Machine-learning estimates (not simulated directly):

YAsS (Pnma)
functional: ML-r²SCAN
shear modulus: 58 GPa

WSi2(001) (I4/mmm)/B(10-11) (R-3m) stack
functional: ML-r²SCAN+rVV10 with HSE06 band edges
remark: this method failed a lab check
ΦBn: 1.46 eV

amorphous GeYSrON (25 at.% Ge, 5.9 at.% Y, 5.9 at.% Sr, 60 at.% O and 3.2 at.% N)
functional: an ML model of a learned potential
density ρ: 4.06 g/cc

amorphous Si80W11Co9
functional: ML-r²SCAN
remark: a learned potential made the glass; the modulus is about 15% above a fully relaxed glass's
Young modulus: 125 GPa

Mo5Si3(110) (I4/mcm) deposited on Pr2O2Te(101) (I4/mmm)
functional: ML-r²SCAN+rVV10
remark: this method failed a lab check
work of separation W_sep: 1.37 J/m^2

zinc pyrovanadate (P-1)
functional: ML-r²SCAN
orientation-averaged linear expansion coefficient α(300 K): 7.1 ppm/K

PbSn/a-Al2O3 interface
functional: ML-r²SCAN
remark: a learned potential made the glass
work of separation with slabs frozen at the interface geometry: 0.31 J/m^2

W(110)/spinel-structured MgAl2O4(001) interface
functional: ML-r²SCAN+rVV10 with HSE06 band edges
ΦBn: 3.08 eV